crystal & symmetry & system & functional & frequency ω at which the normalized cumulative κ$_L$ reaches 50% [cm-1] \\
\hline
In7AlAs8 & I222 & at 300 K & ML-r2SCAN+rVV10 & 31.8 \\
Sr$_3$SmRhO$_6$ (strontium samarium rhodium oxide) & R$\bar{3}$c & T/K = 300 & ML-DFT-r2SCAN & 66.1 \\
Mg$_2$BeO$_3$ (magnesium beryllium oxide) & Pc & T/K = 300 & ML-DFT-r2SCAN & 113 \\
SrIn$_4$S$_7$ (strontium indium sulfide) & Pmn2$_1$ & T/K = 300 & ML-DFT-r2SCAN & 29.6 \\